Estimated by a model fitted to DFT

Crystal; Symmetry; System; Theory; Remark; Result
β-Si3N4; -; Al atom occupying a Si site paired with As substituting for N; estimated HSE06; -; binding energy of the complex formed via Al_Si(-1) + As_N(+1) → Al_Si–As_N(0) 0.81 eV
α-quartz SiO2; -; first-neighbour pair formed by a single Nb atom replacing Si and Ga occupying one Si site; ML-predicted HSE06; -; complex binding energy with E_F at the conduction band's bottom -0.74 eV
MgO; Fm-3m; N on O's site next to interstitial Ni; surrogate HSE06; -; charge-conserving binding energy for N_O(+1) + Ni_i(+2) → N_O–Ni_i(+3) 0.26 eV
bixbyite In2O3; -; Ca substitutional on In neighboring a vanadium interstitial defect; ML-HSE06; -; pairing energy for (Ca_{In}-vanadium_{i})• from Ca_{In}′ + vanadium_{i}•• (positive means attraction) 1.19 eV
silicon; -; Bi on the Si site paired with a Cl interstitial; surrogate HSE06; shallow levels aren't counted; thermodynamic charge transition level (+2/0) from the valence band 0.61 eV
quartz-type GeO2; -; complex of the Te-on-O substitution and an empty O lattice site at nearest-neighbour separation; surrogate HSE06; shallow levels aren't counted; thermodynamic +2/0 level above the valence band 2.74 eV
cubic Y2O3; -; H interstitial as a nearest neighbour of one Co atom in an interstitial position; surrogate HSE06; -; energy gain upon Co_i(0) + H_i(-1) → Co_i–H_i(-1) 0.18 eV
4H-SiC; -; Cu on the Si sublattice with Mg occupying one Si site as its nearest neighbour; estimated HSE06; shallow levels aren't counted; -3/-4 ionization level above the VBM 2.32 eV
HfO2; Pca21; 1NN complex of a vacant Hf site with the Hf vacancy; ML-predicted HSE06; shallow levels aren't counted; E(0/-1) − E_VBM 1.62 eV
α-Al2O3; -; single S atom replacing O directly beside C occupying one Al site; ML-estimated HSE06; -; binding energy with pair and constituents neutral 1.99 eV
hexagonal GaN; -; gallium atom at an interstitial site paired with an extra, interstitial lithium atom; ML-predicted HSE06; -; binding energy of the neutral pair 0.39 eV
rhombohedral perovskite LaAlO3; -; Mn at a La site next to substitutional Ti on the Al sublattice; ML-estimated HSE06; shallow levels aren't counted; transition level above valence band (+1/0) 1.91 eV
zircon-type ZrSiO4; -; complex of fluorine at an oxygen site and indium substituting for silicon; surrogate HSE06; -; fixed-charge binding energy for F_O(+1) + In_Si(0) → F_O–In_Si(+1) 0.68 eV
zircon-type HfSiO4; -; F substituting for O paired with one Zn atom in place of a host Si atom at nearest-neighbour distance; ML-estimated HSE06; shallow levels aren't counted; transition level above valence band (+2/+1) 0.16 eV
wurtzite AlN; -; extra, interstitial H atom next to a Ni_i interstitial; surrogate HSE06; -; charge-conserving binding energy for H_i(-1) + Ni_i(+1) → H_i–Ni_i(0) 1.28 eV
zinc-blende GaAs; F-43m; Cd on Ga's site next to interstitial vanadium (V, which isn't a vacancy); surrogate HSE; shallow levels aren't counted; charge-state transition level (0/+1) referenced to the VBM 0.73 eV